Estimated by a model fitted to DFT

## Si-I, As on Si's site next to interstitial Be
surrogate HSE06 results
pair binding energy (As_Si(+1) + Be_i(0) → As_Si–Be_i(+1)): 0.29 eV

## monoclinic ZrO2, first-neighbour pair formed by substitutional Cu on the Zr site and the Nb_Zr substitutional defect
surrogate HSE06 results
defect-pair binding energy for Cu_Zr(-2) + Nb_Zr(+1) → Cu_Zr–Nb_Zr(-1): 0.66 eV

## wurtzite AlN (P63mc), single La atom replacing Al paired with Cl substituting for N at nearest-neighbour distance
ML-predicted HSE06 results
Fermi-level-dependent binding energy at the conduction band's bottom: 0.6 eV

## zinc-blende GaAs, Al on the Ga site paired with C substituting for As
ML-HSE06 results
binding energy at E_F = the conduction band's bottom: 0.07 eV